Li2ZnSn intermetallic in #225; ML-DFT-r2SCAN; crystallographic density D_x 4.98 g/cc
strontium zirconium vanadium oxide (Sr23Zr4VO32) in #65; ML-r2SCAN0; crystallographic density D_x 4.93 g/cc
rubidium beryllium arsenide (Rb4BeAs2) in #166; ML-r2SCAN+rVV10; crystallographic density D_x 3.14 g/cc
NbMg3N3F in #47; ML-DFT-r2SCAN; crystallographic density D_x 4.44 g/cc